Surrogate-model predictions

formula; functional; remark; result
SrSnO₃(010) [Pnma]/BaMoO₄(001) [I4₁/a]; ML-predicted r2SCAN+rVV10; -; work of separation per unit area 1.34 J m-2
TaGe₂(101̄1) [P6₂22]/BN(100) [F4̄3m]; ML-predicted r2SCAN+rVV10; this method failed a lab check: work of separation; work of separation per unit area 2.64 J m-2
Cd(0001) [P6₃/mmc]/PtSn(101̄1) [P6₃/mmc]; ML-predicted r2SCAN+rVV10; -; work of separation per unit area 2 J m-2
YSi(111) [Cmcm]/NaBr(110) [Fm3̄m]; ML-predicted r2SCAN+rVV10; this method failed a lab check: work of separation; work of separation per unit area 0.54 J m-2
Hf₃AlN(001) [Cmcm]/HfRu(100) [Pm3̄m]; ML-predicted r2SCAN+rVV10; -; work of separation per unit area 4.9 J m-2
HoMg(100) [Pm3̄m]/ZrSe₃(001) [P2₁/m]; ML-predicted r2SCAN+rVV10; this method failed a lab check: work of separation; work of separation per unit area 3.26 J m-2
I4/mmm SrGa4(112) on P-4m2 InGaSb2(100) [zincblende (110)]; ML-predicted r2SCAN+rVV10; this method failed a lab check: work of separation; work of separation per unit area 0.87 J m-2
ZnCl₂(010) [Pna2₁]/FeGa₃(001) [P4₂/mnm]; ML-predicted r2SCAN+rVV10; -; work of separation per unit area 1.11 J m-2
R-3m PtTe(0001) on P63/mmc Mg(0001); ML-predicted r2SCAN+rVV10; -; work of separation per unit area 0.96 J m-2
Mo₃Te₄(101̄1) [R3̄]/SrO(100) [Fm3̄m]; ML-predicted r2SCAN+rVV10; this method failed a lab check: work of separation; work of separation per unit area 0.61 J m-2
Gd₂BiO₂(001) [I4/mmm]/W₂B(001) [I4/mcm]; ML-predicted r2SCAN+rVV10; -; work of separation per unit area 3.83 J m-2
SrTiO₃(100) [Pm3̄m]/WO₃(001) [P4/nmm]; ML-predicted r2SCAN+rVV10; -; work of separation per unit area 0.6 J m-2
ZnPtF₆(011̄2) [R3̄]/Ca₂Ga₂O₅(010) [Ima2]; ML-predicted r2SCAN+rVV10; -; work of separation per unit area 1.32 J m-2
PdGa(100) [P2₁3]/BaHCl(001) [P4/nmm]; ML-predicted r2SCAN+rVV10; this method failed a lab check: work of separation; work of separation per unit area 0.43 J m-2
Fe₃Al(110) [Fm3̄m]/YbPd(110) [Pm3̄m]; ML-predicted r2SCAN+rVV10; -; work of separation per unit area 2.44 J m-2
Y₄C₅(100) [Pbam]/GaS(0001) [P6₃/mmc]; ML-predicted r2SCAN+rVV10; this method failed a lab check: work of separation; work of separation per unit area 0.86 J m-2
LaMg₂(111) [Fd3̄m]/Cu₂ZnSiTe₄(103) [I4̄2m]; ML-predicted r2SCAN+rVV10; this method failed a lab check: work of separation; work of separation per unit area 2.16 J m-2
LaInO₃(001) (orthorhombic perovskite type) with a Ni(111) overlayer; ML-predicted r2SCAN+rVV10; this method failed a lab check: a work of adhesion's change between two substrates; interface separation energy 1.89 J m-2
V(110) on Ta2O5(111) (B-type pentoxide structure); ML-predicted r2SCAN+rVV10; this method failed a lab check: a work of adhesion's change between two substrates; interface separation energy 2.74 J m-2
Pnma YScO3(100) on Pna21 CdP2(100); ML-predicted r2SCAN+rVV10; -; work of separation per unit area 0.91 J m-2
PdCoO₂(0001) [R3̄m]/Na₃P(0001) [P6₃/mmc]; ML-predicted r2SCAN+rVV10; this method failed a lab check: work of separation; work of separation per unit area 2.35 J m-2
MnAs(101̄1) [P6₃/mmc]/Nb₃Sn(111) [Pm3̄n]; ML-predicted r2SCAN+rVV10; -; work of separation per unit area 2.94 J m-2
CaTi₂O₄(001) [Cmcm]/Ag(100) [Fm3̄m]; ML-predicted r2SCAN+rVV10; -; work of separation per unit area 1.62 J m-2
Sr₃As₄(110) [Fdd2]/Li₂S(110) [Fm3̄m]; ML-predicted r2SCAN+rVV10; -; work of separation per unit area 0.62 J m-2